Output of a DFT surrogate

ML-DFT-r2SCAN run on MnO8RbSe2 in P-1, No. 2 (remark: without LO-TO splitting) finished: highest phonon wavenumber at q = 0 (without LO–TO splitting) = 939 cm^-1
ML-DFT-HSE06 run on Cd2GaF7 in Pnma, (100) surface, from the bulk band edges finished: valence band maximum below the vacuum level = 10.59 eV
ML-DFT-r2SCAN run on (10-11) intermetallic Ti15Al3Rh2 surface in R-3, No. 148 finished: surface energy σ = 2.05 J m⁻²
ML-r2SCAN+rVV10 run on amorphous 56.4TiO2-33.1HfO2-10.5Ta2O5 (mol%) (remark: a learned potential made the glass) finished: density (d) = 6.50 g/cm3
ML-r2SCAN+rVV10 with HSE06 band edges run on LaH2(110) on top of K3P(10-10) (remark: this method failed a lab check) finished: n-type SBH = -0.27 eV
ML-r2SCAN+rVV10 run on a-Ta40Ti12H28N20 (mass density 2.372 g cm⁻³) (remark: a learned potential made the glass) finished: Young's modulus = 212 GPa
ML-DFT-r2SCAN run on BaYb6V4O20 in P-1, (001) surface finished: surface energy σ = 0.80 J m⁻²
ML-GW (G₀W₀@r2SCAN) run on La2Pd2S5 (lanthanum palladium sulfide) in P42/m, No. 84 finished: predicted bandgap = 1.68 eV